ML-r²SCAN+rVV10 with HSE06 band edges gives InSbS$_{3}$(001) (Pnma) on a BN(0001) (P6$_{3}$/mmc) substrate a valence band offset of the film with respect to the substrate of 0.19 eV.

ML-r²SCAN+rVV10 with HSE06 band edges predicts that PbSe(110) (Fm-3m) on a BaTiO$_{3}$(210) (P4mm) substrate has a valence band offset of the film with respect to the substrate of 2.30 eV.

ML-r²SCAN+rVV10 with HSE06 band edges predicts that WS$_{2}$(0001) (P6$_{3}$/mmc) on a RbTmS$_{2}$(10-14) (R-3m) substrate (remark: 4f levels left out) has a valence band offset of the film with respect to the substrate of -0.03 eV.

ML-r²SCAN+rVV10 with HSE06 band edges predicts that P41212 SiO2(100) on I4/mmm SrS2(001), fit 2 has a valence band offset of the film with respect to the substrate of -3.56 eV.

ML-r²SCAN+rVV10 with HSE06 band edges gives LaTaO$_{4}$(001) (P2$_{1}$/c) on a RbErS$_{2}$(0001) (R-3m) substrate (remark: 4f levels left out) a valence band offset of the film with respect to the substrate of -3.94 eV.

ML-r²SCAN+rVV10 with HSE06 band edges predicts that ZnGa$_{2}$Se$_{4}$(100) (I-4) on a CuAlO$_{2}$(10-10) (P6$_{3}$/mmc) substrate, fit 2 has a valence band offset of the film with respect to the substrate of -0.82 eV.

ML-r²SCAN+rVV10 with HSE06 band edges gives I-42d CuGaS2(101) on P-3m1 La2O3(0001) a valence band offset of the film with respect to the substrate of 1.53 eV.

ML-r²SCAN+rVV10 with HSE06 band edges gives In$_{2}$S$_{3}$(110) (Ia-3) on a C(110) (Fd-3m) substrate a valence band offset of the film with respect to the substrate of -0.19 eV.

ML-r²SCAN+rVV10 with HSE06 band edges gives RuAl$_{2}$(111) (Fddd) on a SrNiF$_{6}$(11-20) (R-3m) substrate a valence band offset of the film with respect to the substrate of 3.56 eV.

ML-r²SCAN+rVV10 with HSE06 band edges gives ZrO$_{2}$(100) (Pca2$_{1}$) on a CuInS$_{2}$(110) (I-42d) substrate a valence band offset of the film with respect to the substrate of -2.87 eV.

ML-r²SCAN+rVV10 with HSE06 band edges gives Ca$_{2}$Ta$_{2}$O$_{7}$(110) (Fd-3m) on a CsS(010) (Immm) substrate, fit 2 a valence band offset of the film with respect to the substrate of -1.30 eV.

ML-r²SCAN+rVV10 with HSE06 band edges gives CaZnF$_{4}$(112) (I4$_{1}$/a) on a TiO$_{2}$(101) (I4$_{1}$/amd) substrate a valence band offset of the film with respect to the substrate of -1.99 eV.

ML-r²SCAN+rVV10 with HSE06 band edges predicts that LaYO$_{3}$(100) (Pnma) on a CaO$_{2}$(001) (I4/mmm) substrate has a valence band offset of the film with respect to the substrate of 0.09 eV.

ML-r²SCAN+rVV10 with HSE06 band edges gives MgF$_{2}$(110) (P4$_{2}$/mnm) on a Pb$_{2}$ZrTiO$_{6}$(110) (I4mm) [perovskite (100)] substrate a valence band offset of the film with respect to the substrate of -3.90 eV.

ML-r²SCAN+rVV10 with HSE06 band edges predicts that BaGeF$_{6}$(11-20) (R-3m) on a Rb$_{2}$O(100) (Fm-3m) substrate has a valence band offset of the film with respect to the substrate of -7.04 eV.

ML-r²SCAN+rVV10 with HSE06 band edges predicts that R3m MoS2(0001) on I41/amd YVO4(100) has a valence band offset of the film with respect to the substrate of 2.87 eV.

ML-r²SCAN+rVV10 with HSE06 band edges predicts that Fm-3m K2SnCl6(100) on C2/c CaAl4O7(11-1) has a valence band offset of the film with respect to the substrate of -0.73 eV.

ML-r²SCAN+rVV10 with HSE06 band edges predicts that La$_{2}$Zr$_{2}$O$_{7}$(110) (Fd-3m) on a Ca$_{3}$VN$_{3}$(001) (Cmcm) substrate has a valence band offset of the film with respect to the substrate of -2.91 eV.

ML-r²SCAN+rVV10 with HSE06 band edges gives ZnS(0001)A (P6$_{3}$mc) on a MgCl$_{2}$(0001) (P-3m1) substrate a valence band offset of the film with respect to the substrate of 1.85 eV.

ML-r²SCAN+rVV10 with HSE06 band edges predicts that Ba$_{2}$HfS$_{4}$(001) (I4/mmm) on a La$_{3}$TaO$_{7}$(100) (Cmcm) substrate has a valence band offset of the film with respect to the substrate of 0.72 eV.

ML-r²SCAN+rVV10 with HSE06 band edges predicts that PtO$_{2}$(010) (Pnnm) on a MgF$_{2}$(101) (P4$_{2}$/mnm) substrate, fit 4 has a valence band offset of the film with respect to the substrate of 3.50 eV.

ML-r²SCAN+rVV10 with HSE06 band edges predicts that AgInO$_{2}$(01-12) (R-3m) on a CsN$_{3}$(112) (I4/mcm) substrate has a valence band offset of the film with respect to the substrate of 0.86 eV.

ML-r²SCAN+rVV10 with HSE06 band edges predicts that AgTcO$_{4}$(112) (I4$_{1}$/a) on a Na$_{2}$Te(111) (Fm-3m) substrate has a valence band offset of the film with respect to the substrate of -1.97 eV.

ML-r²SCAN+rVV10 with HSE06 band edges predicts that InSe(0001) (P6$_{3}$/mmc) on a RbHoSe$_{2}$(10-14) (R-3m) substrate, fit 3 (remark: 4f levels left out) has a valence band offset of the film with respect to the substrate of -0.72 eV.